{"formula": "WCrBiO₆", "sg": "P-31c", "xc": "ML-r2SCAN+U", "stiffness matrix element C12 [GPa]": 142}
{"formula": "Mg₆Rh₂Ti", "sg": "P-31m", "xc": "ML-DFT-r2SCAN", "stiffness matrix element C12 [GPa]": 64}
{"formula": "Li₂AlP₂", "sg": "I4/mmm", "xc": "ML-DFT-r2SCAN", "stiffness matrix element C12 [GPa]": 37}
{"formula": "Ni₆Ba₁₁O₃", "sg": "I4/mcm", "xc": "ML-DFT-r2SCAN", "stiffness matrix element C12 [GPa]": 22}